Q: What does ML-r2SCAN+rVV10 give for 34.2Ta<sub>2</sub>O<sub>5</sub>·36.2PbO·29.5HfO<sub>2</sub> glass (remark: a learned potential made the glass)?
A: The formation energy E<sub>f</sub> is -2.9 eV/atom.

Task: estimate the ML-r2SCAN result for trigonal Zr₄SnMoIr₂Ru₄ [P3m1].
Answer: estimated E<sub>gap</sub> 0.0 eV